# ML estimates for real and hypothetical materials (not simulated directly)

Within ML-r²SCAN, the (001) surface of SrPbO3 (space group Pnma) is found to have a surface formation energy of 1.04 J/m2.

Within ML-HSE06, CaAl4Si2O8F6 (space group P2_1, no. 4) is found to have an electronic dielectric constant of 2.37.

CaGeSeO6 (space group P-31c, no. 163) was studied in ML-r²SCAN, where its hole effective mass equals 8.1 m_e.

Na2OsF7 (space group P-1, no. 2) was studied in ML-HSE06, where its electronic dielectric constant equals 2.14.

CaNiSi2O6 clinopyroxene (T/K = 300) was studied in ML-r2SCAN+U, where its κ_L (isotopically pure) equals 8.0 W/mK.

Within ML-r²SCAN, Hf15MoC16 (space group R-3m, no. 166) (remark: without LO-TO splitting) is found to have a highest Γ-point phonon frequency of 701 1/cm.

Fm-3m Au(111) on P21/c BaO2H2(10-1) was studied in ML-r2SCAN+rVV10 with HSE06 band edges (remark: this method failed a lab check), where its electron barrier height equals 4.07 eV.

ScPd2ZnAl (space group P-4m2, no. 115) was studied in ML-r²SCAN, where its unscreened plasma frequency equals 5.40 eV.

Within ML-r2SCAN+rVV10, C12H12Cl4N2Pd (space group P-1, no. 2) is found to have an estimated band gap E_g of 1.91 eV.

71ZrO2-15SiO2-14GeO2 glass (mol%) was studied in ML-r²SCAN (remark: a learned potential made the glass), where its static relative permittivity equals 17.1.

The (121) surface of Zr5OsTe3 (space group Pnma, no. 62) was studied in ML-r²SCAN, where its surface formation energy equals 0.88 J/m2.

Within ML-r2SCAN+rVV10, P15Ta13Se72 glass (remark: a learned potential made the glass) is found to have a formation energy of -0.30 eV atom⁻¹.